Neural-network predictions for known or invented materials:

Calculations on a tetragonal Li3Pd2Ga(101) slab (I4_1/amd) with ML-r2SCAN yield a *OOH adsorption energy ΔE from r2SCAN of 1.91 eV.

Calculations on monoclinic Mn6AlPd3Pt7 (Pm) with ML-r2SCAN yield an electrical resistivity at 300 K of 22.3 μΩ cm.

Calculations on amorphous Se80Y20 oxide with ML-r2SCAN (remark: a learned potential made the glass) yield a predicted electronic gap counting tail states of 3.25 eV.

Calculations on Zr-doped Al at 700 K with ML-r2SCAN yield a GB segregation free energy of -0.43 eV.